# Neural-network predictions for known or invented materials

| Crystal | Space group | System | Functional | Remark | Result |
|---|---|---|---|---|---|
| Zn$_{0.3125}$Cd$_{0.6875}$S$_{0.4375}$Te$_{0.5625}$/AlSb interface on ZnTe(001) | - | - | ML-HSE06 + SOC | this method failed a lab check | VBO (Zn$_{0.3125}$Cd$_{0.6875}$S$_{0.4375}$Te$_{0.5625}$ − AlSb) -0.76 eV |
| Zr$_{2}$Pd on AlGaN$_{2}$ (10$\bar{1}$0) | - | - | ML-r2SCAN with HSE06 band edges | this method failed a lab check | φ$_{Bn}$ 1.48 eV |
| non-crystalline Si$_{0.75}$Sc$_{0.25}$O$_{1.099}$N$_{0.517}$ | - | - | an ML model of a learned potential | - | mass density 2.85 g/cc |
| non-crystalline (BaO)$_{0.808}$(TiO$_{2}$)$_{0.155}$(P$_{2}$O$_{5}$)$_{0.036}$ | - | - | ML-r²SCAN | a learned potential made the glass | static relative permittivity 16.2 |
| ordered HfGe$_{0.5}$Si$_{1.5}$ | C2, no. 5 | - | ML-r²SCAN | - | incompressibility 137 GPa |
| amorphous Si53B32Ni15 oxide | - | - | ML-r2SCAN+rVV10 | a learned potential made the glass | Young's modulus 49.3 GPa |
| BaCa2PtO5 | Immm | - | ML-HSE | - | optical permittivity ε$_{opt}$ 4.55 |
| harmunite (CaFe$_{2}$O$_{4}$) | - | point defect Va$_\text{O}$, in the growth limit that most favours this defect | ML-r2SCAN with HSE06 band edges | further charges may be stable | formation energy with the Fermi level at midgap 0.67 eV |
| P4/nmm BiOI(001) on F-43m GaAs(100), fit 2 | - | - | ML-r2SCAN+rVV10 | this method failed a lab check | ideal work of separation (W$_{sep}$) 0.29 J/m2 |
| CrInO$_{6}$Sr$_{3}$ | R$\bar{3}$c, no. 167 | - | ML-r2SCAN+U | - | estimated band gap 2.69 eV |
| Ba₂LaV₆CrO₂₁ | P4bm | - | ML-r2SCAN+U | - | incompressibility 54 GPa |
| Pb (110)/1L-Sb$_{2}$Te$_{3}$ junction | - | - | ML-r2SCAN+rVV10 with HSE06 band edges | this method failed a lab check | φ$_{Bn}$ -0.25 eV |
| Ge$_{4}$Mo$_{5}$Nb$_{12}$Ta$_{15}$ | P4/mmm, no. 123 | - | ML-r²SCAN | - | formation enthalpy -0.17 eV/atom |
| P63/mmc V2AlC(0001) on Fdd2 Sr3P4(110) | - | - | ML-r2SCAN+rVV10 with HSE06 band edges | this method failed a lab check | φ$_{Bn}$ 0.61 eV |
| YZrGa11 | C2/m | - | ML-r²SCAN | - | intraband plasma frequency 5.24 eV |
| MgZrN2 | R-3m | (10-17) surface, from the bulk band edges | ML-HSE | - | ionisation energy 4.61 eV |
| Al$_{24}$In$_{7}$N$_{32}$Tl | Cm, no. 8 | - | ML-r2SCANh | - | formation enthalpy -1.18 eV/atom |
| non-crystalline Si$_{0.72}$B$_{0.16}$Ba$_{0.06}$Al$_{0.06}$O$_{1.308}$N$_{0.348}$ | - | - | ML-r²SCAN | a learned potential made the glass | static relative permittivity 5.45 |
| LaP$_{2}$Pd$_{2}$Sr | C2/m, no. 12 | - | ML-r²SCAN | - | incompressibility 91 GPa |
| BaSrCaWO6 | Cm | (011) surface | ML-r²SCAN | - | specific surface energy 1.11 J/m2 |
| CaIrTeO6 | P312 | - | ML-r²SCAN | - | ion-clamped dielectric constant (r²SCAN) 5.08 |
| Y6PtTe3Se2 | C2/m | (20-1) surface | ML-r2SCAN+rVV10 | - | specific surface energy 0.88 J/m2 |
| F$_{4}$In$_{3}$LiO$_{3}$ | Pmn2$_{1}$, no. 31 | - | ML-HSE | - | optical permittivity ε$_{opt}$ 3.06 |
| AsGeInSi | Pmn2$_{1}$, no. 31 | - | ML-r2SCAN and r2SCAN+rVV10 | - | optical permittivity ε$_{opt}$ 13.0 |